Estimated by a model fitted to DFT

Task: estimate the ML-estimated r²SCAN+rVV10 result for cubic AlSb (100) with a hexagonal NiSb (101̄1) overlayer (remark: this method failed a lab check: work of separation).
Answer: W_sep 2 J/m2

Task: estimate the ML-estimated r²SCAN+rVV10 result for R-3m RbDyO2(10-14) on F-43m ZnTe(110).
Answer: W_sep 0.49 J/m2

Q: What does ML-estimated r²SCAN+rVV10 give for Pmn21 TaIrTe4(001) on P63/mmc Mg(10-10)?
A: The W_sep is 0.62 J/m2.

Q: What does ML-estimated r²SCAN+rVV10 give for CrB-type TaB (010) with a hexagonal Mo₂GaC (101̄2) overlayer?
A: The W_sep is 4.5 J/m2.

Task: estimate the ML-estimated r²SCAN+rVV10 result for cubic TiC (100) with a tetragonal Ti₄O₅ (100) overlayer.
Answer: W_sep 2.91 J/m2

Task: estimate the ML-estimated r²SCAN+rVV10 result for trigonal Cs₂PtC₂ (101̄0) with a rhombohedral RbSmSe₂ (101̄4) overlayer.
Answer: W_sep 0.27 J/m2

Q: What does ML-estimated r²SCAN+rVV10 give for Pnnm OsAs2(101) on F-43m HfPdSn(100)?
A: The W_sep is 2.88 J/m2.

Task: estimate the ML-estimated r²SCAN+rVV10 result for I4/mcm Ta2B(211) on I4/mcm Ta2Ni(110).
Answer: W_sep 5.41 J/m2